We used a machine-learned model to estimate what the named method would give for every value below; these are not calculations or measurements. Some random noise has been added.

In the case of the Sr(111)/V2C(111) junction incorporating 12.0 atoms of O per square nanometre (remark: this method has passed no lab check, and failed one on pairs that react), the relaxed work of separation (impurity left on the energetically preferred surface) from surrogate r²SCAN+rVV10 is about 2.2 J/m2.
Surrogate r²SCAN+rVV10 relaxed separation work for Bi(0001) on Ti2N(101) with Cl at 4.4 atoms per nm² between them (remark: this method has passed no lab check, and failed one on pairs that react): about 0.4 J/m2.
Surrogate r²SCAN+rVV10 puts the work of separation (relaxed separated slabs minus the joined interface, per unit area, with the impurity on its preferred side) for Fe(110) bonded to Pt-terminated PtCoO2(0001) with C at 14.6 atoms per nm² in between (remark: this method has passed no lab check, and failed one on pairs that react) at 4.3 J/m2.
Within surrogate r²SCAN+rVV10, the relaxed work of separation (impurity left on the energetically preferred surface) for Nb(110) bonded to HfSi(210) with 14.1 atoms of Zr per square nanometre in between (remark: this method has passed no lab check, and failed one on pairs that react) comes to 3.41 J/m2.
In surrogate r²SCAN+rVV10, the work of separation after relaxation associated with Ru(0001) deposited over 4.9 atoms/nm² of N on BaO-terminated BaSnO3(001) (remark: this method failed a lab check: a work of adhesion's change between two substrates) is 0.7 J/m2.
The surrogate r²SCAN data give the relaxed separation energy per unit area for the Cu(001)/TiSi-terminated Ti5Si3(0001) stack with H at 12.5 atoms per nm² between the layers (remark: not checked against measurements) as 1.7 J/m2.
If you need the film-substrate work of separation (including relaxation, with the impurity remaining on the surface where it is more stable) for the Sb(0001)/TaN-terminated Ta2N(-12-11) junction incorporating 6.9 atoms of Cl per square nanometre (remark: not checked against measurements), surrogate r²SCAN gives about 0.03 J/m2.
Q: What is the surrogate r²SCAN+rVV10 interfacial work of separation for a layer of TiN(001) on a substrate of Ti-terminated TiB2(0001) with O at a coverage of 0.18 ML sandwiched between them (remark: this method has passed no lab check, and failed one on pairs that react)? A: about 1.6 J/m2.
As for Ir(111) on B-terminated VB2(0001) with 1.1e15 O atoms per square centimetre trapped beneath the film (remark: not checked against measurements), the relaxed separation energy per unit area with surrogate r²SCAN comes out at 0.36 J/m2.
Property: relaxed adhesion energy (work per area to split the interface, minimized over which surface keeps the impurity); system: the Co(0001)/Ta2O5(100) interface with H at a dose of 1.2e15 cm^-2 (remark: not checked against measurements); surrogate r²SCAN value: 0.1 J/m2.
Surrogate r²SCAN | the RuAl(110)-on-Sr-terminated SrHfO3(101) interface carrying 5.3 atoms of S per square nanometre (remark: not checked against measurements) | relaxed film-substrate work of separation | about 0.4 J/m2
The surrogate r²SCAN number for the work of separation (relaxed separated slabs minus the joined interface, per unit area, with the impurity on its preferred side) of Zn(0001) in contact with LiGaO2(100) across an interface containing Cl at 3.2 atoms per nm² (remark: not checked against measurements) is 0.9 J/m2.
What does surrogate r²SCAN give for the film-substrate work of separation (including relaxation, with the impurity remaining on the surface where it is more stable) of a film of In(101) on LiF(001) with 12.7 atoms of S per square nanometre at the interface (remark: not checked against measurements)? 0.0 J/m2.
This section concerns Ni(111) bonded to SrMoO4(001) with S impurities at 6.9e14 cm⁻² in between (remark: this method failed a lab check: a work of adhesion's change between two substrates), whose relaxed adhesion energy (work per area to split the interface, minimized over which surface keeps the impurity) in surrogate r²SCAN+rVV10 is 0.3 J/m2.
The value we adopt for the surrogate r²SCAN interfacial work of separation of Sb(0001)/ZnO(10-10) with a sheet density of 1.4e15 Ti atoms per cm² between film and substrate (remark: not checked against measurements) is 1.82 J/m2.
Applied to the In(101)/BaWO4(001) junction incorporating 11.1 S atoms per square nanometre (remark: this method failed a lab check: a work of adhesion's change between two substrates), surrogate r²SCAN+rVV10 gives the relaxed work of separation (impurity left on the energetically preferred surface) as 0.63 J/m2.
The value we adopt for the surrogate r²SCAN relaxed work of adhesion of the In(101)/CeO2(111) interface after the addition of F at a coverage of 0.89 ML (remark: not checked against measurements) is 1.33 J/m2.
